formula & space group & theory & remark & result \\
\hline
Ni2TiGa & P31m & ML-DFT-r2SCAN & probably metallic, and in good metals electrons carry most of the heat & minimum lattice thermal conductivity κ_min 1.17 W m-1 K-1 \\
tetragonal SrLa2Se4 & I-42d, #122 & ML-r²SCAN shifted to the HSE06 gap + spin-orbit coupling & - & ordinary index n_o at 589 nm (E ⊥ c) 2.99 \\